crystal, method, remark, valence offset (film less substrate) [eV]
ZnRh₂O₄(110) (Fd3̄m)/HgCdO₂(111̄) (C2/m) interface, ML-r2SCAN+rVV10 with HSE06 band edges, -, 0.4
I-42d CuGaSe2(110) on R-3m Bi2Se3(0001), ML-r2SCAN+rVV10 with HSE06 band edges, -, 0.4
CaTe(100) (Fm3̄m)/RbLaO₂(101̄4) (R3̄m) interface, ML-r2SCAN+rVV10 with HSE06 band edges, -, 1.8
Sb₂Se₃(101) (Pnma)/Si(111) (Fd3̄m) interface, ML-r2SCAN+rVV10 with HSE06 band edges, -, -0.3
Bi₂Se₃(0001) (R3̄m)/Rb₂P₃(001) (Fmmm) interface, ML-r2SCAN+rVV10 with HSE06 band edges, -, -1.0
SmSI(0001) (R3̄m)/BaSe₃(001) (P4̄2₁m) interface, ML-r2SCAN+rVV10 with HSE06 band edges, 4f levels left out, -0.2
KTaO₃(110) (Pm3̄m)/Ca₂Nb₂O₇(110) (Fd3̄m) interface, ML-r2SCAN+rVV10 with HSE06 band edges, -, -1.4
Fm-3m CaS(100) on Fm-3m PbTe(111), ML-r2SCAN+rVV10 with HSE06 band edges, -, -1.5
CuBS₂(110) (I4̄2d)/ScVO₄(100) (I4₁/amd) interface, ML-r2SCAN+rVV10 with HSE06 band edges, -, 2.9
Fd-3m Ge(100) on I4/mcm SrS2(100), ML-r2SCAN+rVV10 with HSE06 band edges, -, 0.9
Tl₂PtCl₆(100) (Fm3̄m)/La₂O₃(0001) (P3̄m1) interface, ML-r2SCAN+rVV10 with HSE06 band edges, -, -0.6
AgCd₂GaS₄(100) (Pmn2₁)/AlGaN₂(010) (Pmc2₁) [wurtzite (10-10)] interface, ML-r2SCAN+rVV10 with HSE06 band edges, -, 0.8